Q: What does ML-r²SCAN give for monoclinic V2Ni3Pd4 (C2/m, no. 12)?
A: The cohesion energy is 4.57 eV/atom.

Q: What does ML-HSE06 + SOC give for Ge/Si0.40625Ge0.5625Sn0.03125 on Si0.25Ge0.75(001)?
A: The predicted energy gap of Ge is 0.71 eV.

Q: What does ML-r2SCAN+rVV10 give for Dy(CN2)F (Cmcm)?
A: The mdh* is 1.75 m_0.

Task: estimate the ML-r2SCAN+rVV10 result for cubic MnSi10SbS20 (F-43m, no. 216).
Answer: spin polarisation at the Fermi level 31 %

Q: What does ML-r²SCAN give for triclinic Y6AlGa3Sn2Sb6 (P-1, no. 2)?
A: The reflectivity for light of wavelength 450 nm is 50.9 %.

Q: What does ML-r²SCAN give for GaRhO3 (P21/c)?
A: The predicted smallest valence-to-conduction band separation at the same k-point is 1.51 eV.

Task: estimate the ML-r²SCAN result for tetragonal BaAu2Si2 (P4/nmm, no. 129).
Answer: Fermi velocity vF (rms) 6.90 ×10⁵ m/s

Task: estimate the ML-r2SCAN+rVV10 result for a film of potassium tantalate (110) on strontium oxide (100).
Answer: interfacial dipole shift 0.64 eV